Estimated by a model fitted to DFT

Formula; Functional; Remark; Result
P-3m1 Ti2O(10-10) on Cmcm Zr3AlN(001); ML-estimated r2SCAN+rVV10; -; work per unit area to separate the interface into two free surfaces 3.75 J/m2
film of silicon carbide (110) [F-43m] on LiRhO2 (10-14) [R-3m]; ML-estimated r2SCAN+rVV10; -; work per unit area to separate the interface into two free surfaces 3.66 J/m2
film of cadmium diphosphide (100) [Pna2_1] on sodium magnesium fluoride (010) [Pnma]; ML-estimated r2SCAN+rVV10; -; work per unit area to separate the interface into two free surfaces 0.54 J/m2
film of chromium tetraboride (100) [Pnnm] on calcium orthogermanate (010) [Pnma]; ML-estimated r2SCAN+rVV10; this method failed a lab check: work of separation; work per unit area to separate the interface into two free surfaces 1.94 J/m2
film of yttrium diboride (10-11) [P6/mmm] on zinc fluoride (100) [P4_2/mnm]; ML-estimated r2SCAN+rVV10; this method failed a lab check: work of separation; work per unit area to separate the interface into two free surfaces 2.49 J/m2
Zn(0001) on MgB2(10−11) (aluminium diboride structure); ML-estimated r2SCAN+rVV10; this method has passed no lab check, and failed one on pairs that react; reversible work per unit area to separate the interface into two free surfaces 1.66 J/m2
film of YIr2 (100) [Fd-3m] on thorium monotelluride (110) [Pm-3m]; ML-estimated r2SCAN+rVV10; -; work per unit area to separate the interface into two free surfaces 3.1 J/m2
film of bismuth selenide (0001) [R-3m] on boron nitride (0001) [P6_3/mmc]; ML-estimated r2SCAN+rVV10; -; work per unit area to separate the interface into two free surfaces 0.26 J/m2
vanadium (110) bonded to Sc-terminated aluminium diboride-type scandium diboride (11−21); ML-estimated r2SCAN+rVV10; this method has passed no lab check, and failed one on pairs that react; reversible work per unit area to separate the interface into two free surfaces 3.15 J/m2
P-1 Nb2Se9(001) on I4/mmm K2HgO2(001); ML-estimated r2SCAN+rVV10; -; work per unit area to separate the interface into two free surfaces 0.18 J/m2
film of ScNi2 (111) [Fd-3m] on CaZn2As2 (0001) [P-3m1]; ML-estimated r2SCAN+rVV10; this method failed a lab check: work of separation; work per unit area to separate the interface into two free surfaces 2.26 J/m2
Fm-3m TiN(100) on Fd-3m LaRu2(100); ML-estimated r2SCAN+rVV10; -; work per unit area to separate the interface into two free surfaces 2.25 J/m2
film of La4Ti3O12 (0001) [R-3] on MgB9N (0001) [R-3m]; ML-estimated r2SCAN+rVV10; -; work per unit area to separate the interface into two free surfaces 1.26 J/m2
In(101) on WO2(111) (tugarinovite structure); ML-estimated r2SCAN+rVV10; this method has passed no lab check, and failed one on pairs that react; reversible work per unit area to separate the interface into two free surfaces 1 J/m2
CuPd (110) bonded to C-terminated antiperovskite-type Ti3AlC (001); ML-estimated r2SCAN+rVV10; this method has passed no lab check, and failed one on pairs that react; reversible work per unit area to separate the interface into two free surfaces 3.42 J/m2
film of titanium trialuminide (001) [I4/mmm] on SrPd2 (100) [Fd-3m]; ML-estimated r2SCAN+rVV10; -; work per unit area to separate the interface into two free surfaces 3.49 J/m2